TiB2 on GaAs(001) by ML-DFT-r2SCAN => interface energy 2.24 J m⁻²
TaCo gate electrode on a-HfSiO4 by ML-DFT-r2SCAN (remark: a learned potential made the glass) => unrelaxed interfacial separation energy per unit area 1.97 J m⁻²